crystal & symmetry & theory & conduction spin splitting [meV] \\
\hline
Ca6Te5S & C2/m & ML-r2SCAN + SOC & 0.0 \\
O$_{36}$S$_2$SeTe$_3$W$_6$ & P1 & ML-r2SCAN + SOC & 14.3 \\